Estimates for ideal, clean interfaces

* cubic YSe(100) deposited on pyrite-type RuSe2(100): estimated r²SCAN+rVV10 (remark: this method failed a lab check: work of separation) interface separation energy 1.6 J/m2
* cubic LaRh2(110) deposited on tetragonal AlGaAs2(112) [zincblende (110)]: estimated r²SCAN+rVV10 (remark: this method failed a lab check: work of separation) interface separation energy 2.4 J/m2
* L12 VIr3(110) deposited on orthorhombic PtSi(100): estimated r²SCAN+rVV10 interface separation energy 4.6 J/m2
* Cu3Au(111) on V-ended VB2(0001) (aluminium diboride structure): estimated r²SCAN+rVV10 (remark: this method has passed no lab check, and failed one on pairs that react) work of interfacial separation per unit area 4.1 J/m2
* monoclinic Nb2Se(100) deposited on rhombohedral Ni3S2(01-12): estimated r²SCAN+rVV10 interface separation energy 2.1 J/m2
* cubic PdCu3(110) deposited on cubic Cs2PtCl6(110): estimated r²SCAN+rVV10 (remark: this method failed a lab check: work of separation) interface separation energy 0.6 J/m2
* L12 NbRh3(100) deposited on cubic CoSi(100): estimated r²SCAN+rVV10 interface separation energy 4.4 J/m2
* rhombohedral AgScO2(11-20) deposited on orthorhombic InGaN2(010) [wurtzite (10-10)]: estimated r²SCAN+rVV10 interface separation energy 2.1 J/m2
* cubic PbS(100) deposited on trigonal PtS2(0001): estimated r²SCAN+rVV10 interface separation energy 0.4 J/m2
* rhombohedral Bi2Se3(0001) deposited on P-AuBr(001): estimated r²SCAN+rVV10 interface separation energy 0.2 J/m2
* cubic LaZn(110) deposited on L12 VRh3(111): estimated r²SCAN+rVV10 interface separation energy 3.5 J/m2
* cuprite Cu2O(110) deposited on cubic MgTe2(110): estimated r²SCAN+rVV10 interface separation energy 1.5 J/m2
* hexagonal Zn(10-10) deposited on monoclinic LuTaO4(010): estimated r²SCAN+rVV10 (remark: this method failed a lab check: work of separation) interface separation energy 0.4 J/m2
* δ-NbN(100) deposited on MAX-phase Ti2GaN(0001): estimated r²SCAN+rVV10 interface separation energy 4 J/m2
* cubic RuAl(100) deposited on hexagonal NbB2(0001): estimated r²SCAN+rVV10 interface separation energy 6.1 J/m2
* R32 Ni3Se2(11-20) on F-43m AlSb(100): estimated r²SCAN+rVV10 (remark: this method failed a lab check: work of separation) interface separation energy 2.2 J/m2
* Pmn21 TaIrTe4(001) on P63/mcm Ti5Si3(0001): estimated r²SCAN+rVV10 interface separation energy 1.7 J/m2
* hexagonal MnSb(10-11) deposited on fcc Ni(100): estimated r²SCAN+rVV10 interface separation energy 3.2 J/m2
* orthorhombic Cu2SnTe3(101) deposited on L10 NbIr(101): estimated r²SCAN+rVV10 interface separation energy 2.2 J/m2
* β′-TaRu(110) deposited on tetragonal Nb3Si2(110): estimated r²SCAN+rVV10 interface separation energy 4.7 J/m2
* B2 YAg(100) deposited on cubic ScPtSb(110): estimated r²SCAN+rVV10 (remark: this method failed a lab check: work of separation) interface separation energy 2.5 J/m2
* cubic Co2MnSi(111) deposited on orthorhombic Ba2ZnBi2(110): estimated r²SCAN+rVV10 (remark: this method failed a lab check: work of separation) interface separation energy 1.8 J/m2
* hcp Er(0001) deposited on trigonal CuScS2(11-20): estimated r²SCAN+rVV10 (remark: this method failed a lab check: work of separation) interface separation energy 2.3 J/m2
* rock-salt ThP(100) deposited on tetragonal Sn(110): estimated r²SCAN+rVV10 interface separation energy 1.2 J/m2